ML estimates for real and hypothetical materials (not calculations)

[ML-r2SCAN meta-GGA] SrAl₇SiP₃N₆ (space group C2/c): conduction-band effective mass = 0.60 m_0
[ML-r2SCAN meta-GGA] BaRaLa4Cu2O10 (space group I4cm): conduction-band effective mass = 6.7 m_0
[ML-r²SCAN+rVV10] CrVS₄ (space group C2): conduction-band effective mass = 1.77 m_0
[ML-r²SCAN+rVV10] C₁₂H₁₆MnN₆O₂S₂ (space group P1̄): conduction-band effective mass = 5.8 m_0
[ML-r²SCAN+rVV10] Ba₄GeTe₃S₃ (space group P2₁/c): conduction-band effective mass = 0.71 m_0
[ML-r2SCAN meta-GGA] Ca3MnIrO6 (space group R-3c): conduction-band effective mass = 5.8 m_0
[ML-r2SCAN meta-GGA] Dy2VSnBiO8 (space group Cmmm): conduction-band effective mass = 1.94 m_0
[ML-r2SCAN meta-GGA] Be₂TeS (space group Cm): conduction-band effective mass = 0.40 m_0
[ML-r²SCAN+U] Sr₂OsIrO₆ (space group P1̄): conduction-band effective mass = 1.68 m_0
[ML-r2SCAN meta-GGA] Ca₄Am₂NiAu₆S₁₁ (space group Pc): conduction-band effective mass = 6.5 m_0
[ML-r2SCAN meta-GGA] TlPrAs₂O₈ (space group Pbcn): conduction-band effective mass = 0.48 m_0
[ML-r²SCAN+rVV10] (BrH₄)₂Mg(SO₄)₂·6H₂O (space group P2₁/c): conduction-band effective mass = 0.57 m_0
[ML-r²SCAN+U] PrMoO₄ (space group C2/c): conduction-band effective mass = 1.89 m_0
[ML-r²SCAN+U+rVV10] TlRbMnBr₄ (space group I4̄): conduction-band effective mass = 2.60 m_0
[ML-r²SCAN+rVV10] Cr₂SnSe₅ (space group C2): conduction-band effective mass = 0.63 m_0
[ML-r2SCAN meta-GGA] Ba₂Al₃CuF₁₅ (space group Immm): conduction-band effective mass = 29 m_0
[ML-r2SCAN meta-GGA] Zn7O2(PO6)(PO4) (space group P31m): conduction-band effective mass = 0.36 m_0
[ML-r2SCAN meta-GGA] AgPaVS₄ (space group Imma): conduction-band effective mass = 5.3 m_0
[ML-r2SCAN meta-GGA] Tl₂AgScF₆ (space group Fm3̄m): conduction-band effective mass = 0.57 m_0
[ML-r2SCAN meta-GGA] NaCaScH₃F₃ (space group P2₁/c): conduction-band effective mass = 3.4 m_0
[ML-r2SCAN meta-GGA] Ca2MnWN4 (space group Pmn21): conduction-band effective mass = 2.02 m_0
[ML-r2SCAN meta-GGA] Ca2TiO4 (space group Pbca): conduction-band effective mass = 1.00 m_0
[ML-r2SCAN meta-GGA] TiCaB₅O₉Cl·H₂O (space group P1): conduction-band effective mass = 16.8 m_0
[ML-r2SCAN meta-GGA] Li₂SiSe₃ (space group Cmc2₁): conduction-band effective mass = 0.78 m_0